Estimates, from a fitted model

For each compound: ML-estimated bandgap [eV]; ML-estimated thermal conductivity [W/(m K)]
Ag2HgGeS4: 1.82, 0.51
Tl2Se0.28S0.72: 0.73, 0.50
K2CoAs2: 0.49, 1.7
NaCuBO3 [P-6, No. 174]: 2.33, 3.7
PrBiSeSO: 0.55, 1.2
Se6Br2O11: 3.72, 2.0
CaI1.34Br0.66: 5.84, 1.4
LaSmTe2S: 1.05, 1.0
Al0.5Ga0.5V2O4: 0.87, 6.4
Cd0.57Hg0.43Te: 0.50, 1.1
In4S7Sn: 1.95, 1.1
Ga0.9In0.1Nb4S8: 0.12, 2.1
Cs2AgBiI3.01Br2.99 [Fm-3m, No. 225]: 2.03, 0.30
RbEu2AsS7: 1.67, 1.1
Cd0.67Zn0.33Se: 1.96, 3.3
Cs2Sr3(P2O7)2 [P212121, No. 19]: 6.62, 1.2
Ba2YNbS6: 1.49, 1.0
Cu1.64Ag0.36ZnSnS4: 1.48, 2.3
Ga0.832In0.168As0.1Sb0.9 [F-43m]: 0.55, 5.5
Na6Ti2O7 [P21/c, No. 14]: 4.19, 2.7
Ce3Li0.81Sn0.9Ge0.1S7: 2.11, 1.0
TmAs2FeO8: 2.51, 3.7
LiRuCoO4: 0.81, 4.1
HoBrO: 5.61, 3.4
KSm0.96Sb0.04As2S6: 2.19, 0.76
BaY2Se4: 2.29, 1.5
HoMoBrO4 [C2/m, No. 12]: 2.85, 2.7
CeV2NdO8: 2.18, 3.9
CrSI: 1.23, 3.6
SmMgAuSe3: 1.80, 0.77
Al0.5In0.5As: 1.56, 8.0
Fe3Ir2NO11: 1.31, 4.9